Machine-learning estimates, not calculations

crystal, method, remark, ideal work of separation [J/m^2]
InSe(0001) [P6₃/mmc] covered by NbP(101), ML-r2SCAN+rVV10, this method failed a lab check: work of separation, 0.67
SrCaSn(001) covered by B₆O(011̄2), ML-r2SCAN+rVV10, -, 1.68
LaPd₃(111) covered by Mo₃Te₄(101̄1), ML-r2SCAN+rVV10, -, 1.5
CuAu(101) on PdSi(111) (MnP structure), ML-r2SCAN+rVV10, "this method has passed no lab check, and failed one on pairs that react", 2.23
SrMg₂Sb₂(0001) covered by Hf₂N₂S(0001), ML-r2SCAN+rVV10, -, 0.78
CsAgO(110) covered by Pd₄S(100), ML-r2SCAN+rVV10, this method failed a lab check: work of separation, 1.06
Ba₂ZrS₄(001) covered by NbRu(110), ML-r2SCAN+rVV10, this method failed a lab check: work of separation, 1.66
Cmcm FeAl6(100) on Pm-3m TiRe(110), ML-r2SCAN+rVV10, -, 4.07